ML-HSE06 hybrid DFT gives an Ag2MgCO4(010) slab (Pc, No. 7) (from the bulk band edges) an ionization energy of 6.47 eV. ML-r2SCAN+U gives a CoFeSi2O6(010) slab (P21/c, No. 14) (from the bulk band edges) an ionization energy of 5.87 eV. ML-HSE06 hybrid DFT gives the (010) surface of AgTiNbO5 (C2/m) (from the bulk band edges) an ionization energy of 7.15 eV. ML-HSE06 hybrid DFT gives the (20-1) surface of MgCdZn2As4 (P21) (from the bulk band edges) an ionization energy of 4.78 eV. ML-r2SCAN+rVV10 predicts that a copper(I) dicyanamide(010) slab (Cmcm, No. 63) (from the bulk band edges) has an ionization energy of 5.87 eV. ML-r2SCAN meta-GGA predicts that an AgMg15Si16O48(150) slab (Cmm2, No. 35) (from the bulk band edges) has an ionization energy of 6.48 eV. ML-HSE06 hybrid DFT gives a SrVTeO6(2-1-14) slab (P-31c, No. 163) (from the bulk band edges) an ionization energy of 6.81 eV. ML-HSE06 hybrid DFT predicts that a GeSb4Se7(101) slab (P21/m, No. 11) (from the bulk band edges) has an ionization energy of 5.29 eV. ML-r2SCAN meta-GGA gives a Na2Hg3S4(001) slab (Pbca, No. 61) (from the bulk band edges) an ionization energy of 5.26 eV. ML-r2SCAN meta-GGA gives a rubidium phosphate(10-10) slab (P63, No. 173) (from the bulk band edges) an ionization energy of 3.72 eV. ML-r2SCAN meta-GGA predicts that a CaNiSnO4(100) slab (Imma, No. 74) (from the bulk band edges) has an ionization energy of 4.89 eV. ML-r2SCAN meta-GGA gives a Ca3ZnPtO6(01-12) slab (R-3c, No. 167) (from the bulk band edges) an ionization energy of 4.29 eV. ML-HSE06 hybrid DFT predicts that a Sc3MoO7(100) slab (C2221, No. 20) (from the bulk band edges) has an ionization energy of 4.60 eV. ML-r2SCAN meta-GGA gives the (101) surface of La3Ta2N5Se2 (I4/mmm) (from the bulk band edges) an ionization energy of 3.97 eV. ML-r2SCAN meta-GGA predicts that a CoGa15Si16O48(10-10) slab (P31m, No. 157) (from the bulk band edges) has an ionization energy of 5.26 eV. ML-HSE06 hybrid DFT gives a manganese orthotitanate(010) slab (P2/c, No. 13) (from the bulk band edges) an ionization energy of 5.50 eV. ML-r2SCAN meta-GGA gives a lithium metavanadate(011) slab (Pnma, No. 62) (from the bulk band edges) an ionization energy of 8.73 eV. ML-r2SCAN meta-GGA gives a K4Pb9(10-1) slab (P21/m, No. 11) (from the bulk band edges) an ionization energy of 2.94 eV. ML-r2SCAN meta-GGA gives a TaNb2Ga3Sn3S15(101) slab (P-1, No. 2) (from the bulk band edges) an ionization energy of 5.53 eV. ML-HSE06 hybrid DFT predicts that an ordered Al0.5Ga0.5P(112) slab (P-4m2, No. 115) (from the bulk band edges) has an ionization energy of 5.97 eV. ML-r2SCAN meta-GGA gives an indium oxyfluoride(101) slab (P4/nmm, No. 129) (from the bulk band edges) an ionization energy of 7.34 eV. ML-r2SCAN meta-GGA gives a KHgF3(211) slab (Pm-3m, No. 221) (from the bulk band edges) an ionization energy of 6.21 eV. ML-HSE06 hybrid DFT gives a Zr2TiO6(001) slab (P212121, No. 19) (from the bulk band edges) an ionization energy of 8.61 eV. ML-r2SCAN meta-GGA predicts that a FePm2S4(110) slab (Fd-3m, No. 227) (from the bulk band edges) (remark: 4f levels left out) has an ionization energy of 4.81 eV. ML-r2SCAN+rVV10 gives an ordered Hg0.75Cd0.25S(101) slab (I-42m, No. 121) (from the bulk band edges) an ionization energy of 5.93 eV. ML-HSE06 hybrid DFT gives a KMg2IO6(001) slab (P21/c, No. 14) (from the bulk band edges) an ionization energy of 5.49 eV. ML-HSE06 hybrid DFT gives a magnesium fluoride(100) slab (P42/mnm, No. 136) (from the bulk band edges) an ionization energy of 11.34 eV. ML-HSE06 hybrid DFT gives a Sr2Mn2As2O(20-1) slab (C2/m, No. 12) (from the bulk band edges) an ionization energy of 4.07 eV. ML-r2SCAN+rVV10 predicts that a Ba2Te3(011) slab (P-1, No. 2) (from the bulk band edges) has an ionization energy of 4.60 eV. ML-r2SCAN+rVV10 gives a barium sulfide(110) slab (Fm-3m, No. 225) (from the bulk band edges) an ionization energy of 4.59 eV. ML-r2SCAN meta-GGA predicts that an ordered In0.5Al0.5P(101) slab (I-42d, No. 122) (from the bulk band edges) has an ionization energy of 5.34 eV. ML-HSE06 hybrid DFT gives a C14H28AgN2Se12(011) slab (P-1, No. 2) (from the bulk band edges) an ionization energy of 5.11 eV.